Rough figures, taken from calculations and perturbed at random

2H-WSe2 [P63/mmc], P on Se's site next to P on Se's site / approximate HSE06 (remark: P_Se–P_Se(0) has its parts in two layers; P_Se–P_Se(-1) has its parts in two layers) / 0/-1 ionization level above the VBM: 0.88 eV
bixbyite Y2O3, Ge in place of one Y atom paired with Zr in place of one Y atom / approximate HSE06 / energy of the -1/-2 transition above the valence band top: 5.4 eV
bulk hexagonal BN, extra H atom between lattice sites in the first coordination shell of substitutional Si on the B site / approximate HSE06 / transition level above valence band (+2/0): 1.37 eV
α-Al2O3, C on O's site next to interstitial Cu / approximate HSE06 (remark: C_O–Cu_i(+4) may not be converged; the host may rearrange around C_O–Cu_i(+3); a level of C_O–Cu_i may be missing) / (+4/+3) level measured from the valence band maximum: 1.6 eV
4H-SiC, nearest-neighbour configuration of a vacant C site and an interstitial H atom / approximate HSE06 / thermodynamic +3/+1 level above the valence band: 0.49 eV
rhombohedral LaAlO3 [R-3c], substitutional nitrogen on the oxygen sublattice / approximate HSE06 / location of ε(0/-1) above the valence band edge: 1.7 eV
m-ZrO2, nearest-neighbor pair of Si in place of one Zr atom and substitutional Al on the Zr sublattice / approximate HSE06 (remark: the host may rearrange around Al_Zr–Si_Zr(+1); the host may rearrange around Al_Zr–Si_Zr(+2)) / energy of the +2/+1 transition above the valence band top: 0.97 eV
HfZrO4 [Pc], single Ti atom replacing Hf as a nearest neighbour of substitutional La on the Hf site, an ordered alloy / approximate HSE06 / E(-2/-3) − E_VBM: 5.47 eV